Note: every value here is a machine-learned estimate of the named method's result; none was calculated or measured. Some random noise has been added.

If you need the interfacial work of separation for Pb(001) on WSi2(110) (molybdenum disilicide structure) with P at 1.58 monolayer coverage trapped beneath the film (remark: this method has passed no lab check, and failed one on pairs that react), surrogate r2SCAN+rVV10 gives 0.6 J/m2.
The surrogate r2SCAN result for the impurity-modified work of separation of V(110) on Y2O3(110) (bixbyite structure) with N at 11.4 atoms per nm² where the two meet (remark: not checked against measurements) is about 0.5 J/m².
The predicted work of adhesion (energy per area to part the interface into relaxed surfaces, leaving the impurity where the energy is lower) for the Al3Sc(111)/HfSi(210) (FeB structure) junction incorporating 4.7 atoms/nm² of Cl (remark: not checked against measurements), using surrogate r2SCAN, is 0.42 J/m².
The surrogate r2SCAN data give the relaxed separation energy per unit area for the Bi(0001)/Mo2N(100) (anti-anatase structure) boundary decorated with 6.0e14 N atoms per square centimetre (remark: not checked against measurements) as 0.3 J/m².
For the In(101)/TiSi-ended Mn5Si3-type Ti5Si3(0001) junction incorporating N at 3.5 atoms per nm² (remark: this method has passed no lab check, and failed one on pairs that react), the relaxed work of separation (cost per unit area of detaching the film, with the impurity on the more favourable face) expected from surrogate r2SCAN+rVV10 is 1.2 J/m².
The entry for the Be(0001)/YB2(10-11) (aluminium diboride structure) stack with O at a dose of 2.5e14 cm^-2 between the layers (remark: not checked against measurements) records the surrogate r2SCAN work of separation (relaxed separated slabs minus the joined interface, per unit area, with the impurity on its preferred side) as 1.47 J/m².
The work of separation (relaxed, with the impurity staying on whichever surface gives the lower energy) that surrogate r2SCAN+rVV10 assigns to a layer of Pt(111) on a substrate of fluorite-type PbF2(111) with 5.0e14 S atoms per square centimetre sandwiched between them (remark: this method failed a lab check: a work of adhesion's change between two substrates) is 0.64 J/m².
System: a layer of Rh(111) on a substrate of KBr(001) (rock salt structure) with 4.1e14 atoms/cm² of O sandwiched between them (remark: this method failed a lab check: a work of adhesion's change between two substrates); functional: surrogate r2SCAN+rVV10; relaxed separation energy per unit area: 0.6 J/m2.
